Estimates, from a fitted model

# ML-estimated band gap [electron volts]; ML-estimated atomic volume [Å³]; ML-estimated shear modulus [GPa]
Ca5Si0.25Ge2.75 = 0.96 28 27.8
Na2CdSnO4 = 3.47 12.4 53
La4MnTl6Se10 = 1.38 29 18.2
SrAs2SO8 = 5.02 14.0 24.4
Cs0.25Tl0.75F = 4.10 24 8.3
Ho2O9Si3 = 7.07 12.7 58
Na8GeTe6 = 1.68 31 8.7
Mo0.49W0.51S2 = 2.01 17.7 41.2